Q: What does ML-r2SCAN give for the Ni_Gd + Gd_Ni antisite pair in hexagonal GdNiZn in P-62m, no. 189 (charge: 0)?
A: The ΔE for site exchange of a nearby atom pair is 2.67 eV.

Q: What does ML-r2SCAN give for the Bi_Se + Se_Bi antisite pair in monoclinic Bi<sub>5</sub>Se<sub>4</sub> in P2<sub>1</sub>/c, no. 14 (charge: 0)?
A: The ΔE for site exchange of a nearby atom pair is 0.05 eV.

Task: estimate the ML-r2SCAN result for the Os_Ni + Ni_Os antisite pair in orthorhombic NiOs in Pmma, no. 51 (charge: 0).
Answer: ΔE for site exchange of a nearby atom pair 0.35 eV

Task: estimate the ML-r2SCAN result for the B_Fe + Fe_B antisite pair in tetragonal GdFe<sub>2</sub>B<sub>2</sub>C in I4/mmm, no. 139 (charge: 0).
Answer: ΔE for site exchange of a nearby atom pair 3.06 eV

Q: What does ML-r²SCAN+rVV10 give for Bi and Sb on each other's sites in BiSb3S6 in P63/mcm (charge: 0)?
A: The ΔE for site exchange of a nearby atom pair is -0.08 eV.

Q: What does ML-r2SCAN give for the La_Au + Au_La antisite pair in tetragonal La<sub>2</sub>Ni<sub>3</sub>AuSb<sub>4</sub> in P-4m2, no. 115 (charge: 0)?
A: The ΔE for site exchange of a nearby atom pair is 3.68 eV.

Task: estimate the ML-r2SCAN result for the Pt_Ti + Ti_Pt antisite pair in tetragonal TiPt<sub>2</sub>P in I4<sub>1</sub>/amd, no. 141 (charge: 0).
Answer: ΔE for site exchange of a nearby atom pair 2.17 eV

Q: What does ML-r²SCAN+U give for the Ba_Co + Co_Ba antisite pair in monoclinic BaCo(PO<sub>4</sub>)<sub>2</sub> in C2/m, no. 12 (charge: 0)?
A: The ΔE for site exchange of a nearby atom pair is 6.37 eV.